Estimates from a network trained on simulations

## orthorhombic TlMnCl<sub>3</sub> (thallium manganese chloride) (Pnma, orthorhombic), (011) surface, from the bulk band edges
ML-r2SCAN+rVV10 results
valence band maximum below the vacuum level: 6.56 eV

## cubic MgS (magnesium sulfide) (Fm-3m, cubic), (100) surface, from the bulk band edges
ML-r2SCAN+rVV10 results
valence band maximum below the vacuum level: 5.63 eV

## rhombohedral ordered SrTe<sub>0.5</sub>Se<sub>0.5</sub>(10-11) (R-3m, rhombohedral), from the bulk band edges
ML-HSE06 results
valence band maximum below the vacuum level: 5.10 eV

## NiAl4GeO9 (Cc), (010) surface, from the bulk band edges
ML-r2SCAN+U results
valence band maximum below the vacuum level: 7.16 eV